Compound & Symmetry & Theory & Bulk modulus B$_{0}$ [GPa] \\
\hline
trigonal lanthanum trihydride & P$\bar{3}$c1 & ML-r2SCAN & 70 \\
monoclinic VBa$_{3}$BS$_{7}$ & Pc & ML-r²SCAN+rVV10 & 36.4 \\
hexagonal In$_{2}$RaSi$_{2}$ & P6$_{3}$/mmc & ML-r²SCAN+rVV10 & 49.3 \\
tetragonal InRh$_{2}$Nb$_{2}$ & P4/mbm & ML-PBEsol & 200 \\
rhombohedral C$_{30}$H$_{41}$KO$_{6}$Si & R3m & ML-r²SCAN+rVV10 & 11.3 \\
tetragonal RhRuZrSc & P4mm & ML-r2SCAN & 168 \\
tetragonal Mn$_{5}$B$_{2}$As & I4/mcm & ML-r2SCAN & 138 \\
cubic Cr$_{2}$InS$_{4}$ & Fd$\bar{3}$m & ML-r2SCAN & 83 \\